Surrogate-model predictions

crystal  space group  case  functional  migration barrier [eV]
Ge  Fd-3m  Re migration by the vacancy mechanism, diamond-cubic, on Ge's site, paired with a vacancy of Ge, charge +2  ML-predicted r²SCAN  1.64